Al(SO4)F [C2/c, No. 15]
functional: ML-r2SCAN meta-GGA
low-frequency dielectric constant: 5.5

MnFeSi2O6 [C2/c, No. 15]
functional: ML-r²SCAN+U and HSE06
low-frequency dielectric constant: 8

Ba3Te2S [P3m1, No. 156]
functional: ML-r²SCAN and r²SCAN+rVV10
low-frequency dielectric constant: 12

Sr2Ca4Mg3Sb6 [Cmc2_1, No. 36]
functional: ML-HSEsol
low-frequency dielectric constant: 16

Sb2(SeO4)3 [R-3]
functional: ML-r2SCAN meta-GGA
low-frequency dielectric constant: 14

V2OF8 [P-1]
functional: ML-r²SCAN+U and HSE06
low-frequency dielectric constant: 5.7

FrF4 [Fdd2, No. 43]
functional: ML-PBEsol+U
low-frequency dielectric constant: 7

Na8Sr9Ni17O41 [P1, No. 1]
functional: ML-r2SCAN meta-GGA
low-frequency dielectric constant: 13